A fitted model's guesses for known or invented materials:

CdSnSb₂ [Pmma, no. 51], (012) face; ML-r2SCAN; workfunction 4.45 eV
TmNbO4 [I41/a], Nb on Tm's site; ML-r2SCAN with HSE06 band edges (remark: further charges may be stable; 4f levels left out); trap level E_t − E_v (+1/0) 4.18 eV
IrVO₅ [Pnma, no. 62]; ML-r2SCANh; estimated energy gap 0.72 eV
MgGa₃AuSe₆ [I4̄, no. 82]; ML-r2SCAN+rVV10; hole effective mass 1.14 m_e
Hf₆Zr₃Co₈Si₃Ag₄ [P6̄2m, no. 189]; ML-r2SCAN; formation energy per atom -0.40 eV per atom
Ta₂V₃Fe₆Co₃C₄ [P4mm, no. 99]; ML-r2SCAN; estimated energy gap 0.00 eV
Mg₂Pd₂Ir₃ [P3m1, no. 156]; ML-r2SCAN; shear modulus of elasticity 81 GPa
melt-quenched amorphous silicon magnesium strontium oxynitride (Si₀.₇₂Mg₀.₁₆Sr₀.₁₂O₁.₃₈₂N₀.₂₂₅); an ML model of a learned potential; mass density (ρ) 2.78 g/cm^3
MgIn₃Ga₂Pd₁₂Pt₆ [Pmmn, no. 59], (021) face; ML-r2SCAN+rVV10; workfunction 4.85 eV
cubic CoCr₂O₄(111) deposited on tetragonal AlInP₂(100) [zincblende (110)]; ML-r2SCAN+rVV10 with HSE06 band edges; hole barrier from the film into the substrate -0.99 eV
SrYGaS₄ [P2₁/m, no. 11]; ML-r2SCAN; estimated energy gap 1.98 eV
Sr₄Co₃Nb [P4/mmm, no. 123]; ML-r2SCAN; estimated energy gap 0.00 eV